Machine-learning estimates, not calculations

1. Fm-3m TiN (100) on a P2_13 RhSi (100) substrate: ML-predicted r2SCAN+rVV10 W_sep 1.7 J/m²
2. Cmcm YGe (001) on a Pm-3m HfRu (110) substrate: ML-predicted r2SCAN+rVV10 W_sep 2.63 J/m²